P-3m1 BaMg2P2(0001) on P63/mmc BN(0001) / ML-r2SCAN+rVV10 (remark: this method failed a lab check) / work of interfacial separation: 0.3 J m-2
SrS (100) grown on Ag$_3$Sn (001) / ML-r2SCAN+rVV10 (remark: this method failed a lab check) / work of interfacial separation: 0.7 J m-2
Sr$_3$P$_2$O$_8$ (01$\bar{1}$2) grown on AgAuF$_4$ (100) / ML-r2SCAN+rVV10 (remark: this method failed a lab check) / work of interfacial separation: 0.9 J m-2
InGaO$_3$ (0001) grown on trigonal GeO$_2$ (10$\bar{1}$0) / ML-r2SCAN+rVV10 (remark: this method failed a lab check) / work of interfacial separation: 2.3 J m-2
Cu$_2$CdSiS$_4$ (010) grown on Ge (111) / ML-r2SCAN+rVV10 (remark: this method failed a lab check) / work of interfacial separation: 0.8 J m-2
Ca (111) grown on HoAs (100) / ML-r2SCAN+rVV10 (remark: this method failed a lab check) / work of interfacial separation: 1.2 J m-2
Ti$_5$Si$_4$ (001) grown on NiSi (111) / ML-r2SCAN+rVV10 (remark: this method failed a lab check) / work of interfacial separation: 3.8 J m-2
InGaO$_3$ (0001) grown on GeSb$_2$Te$_4$ (0001) / ML-r2SCAN+rVV10 (remark: this method failed a lab check) / work of interfacial separation: 0.3 J m-2
C2/m Lu2Si2O7(110) on Pm-3m CuAu3(111) / ML-r2SCAN+rVV10 (remark: this method failed a lab check) / work of interfacial separation: 1.0 J m-2
R-3c Ba3W2O9(01-12) on Fm-3m Cu(100), fit 3 / ML-r2SCAN+rVV10 (remark: this method failed a lab check) / work of interfacial separation: 0.9 J m-2
Pb$_2$OClF (001) grown on Si (111) / ML-r2SCAN+rVV10 (remark: this method failed a lab check) / work of interfacial separation: 1.4 J m-2
HfH$_2$ (112) grown on SmRh (110) / ML-r2SCAN+rVV10 (remark: this method failed a lab check) / work of interfacial separation: 2.5 J m-2
BaZrO$_3$ (110) grown on LiI (110), fit 2 / ML-r2SCAN+rVV10 (remark: this method failed a lab check) / work of interfacial separation: 1.0 J m-2
MnPS$_3$ (001) grown on SiGe (110) / ML-r2SCAN+rVV10 (remark: this method failed a lab check) / work of interfacial separation: 0.2 J m-2
Fm-3m NdSb(100) on Fm-3m SrO(100) / ML-r2SCAN+rVV10 (remark: this method failed a lab check) / work of interfacial separation: 0.6 J m-2
Fm-3m KCl(100) on Ibam Na3AgO2(110) / ML-r2SCAN+rVV10 (remark: this method failed a lab check) / work of interfacial separation: 0.5 J m-2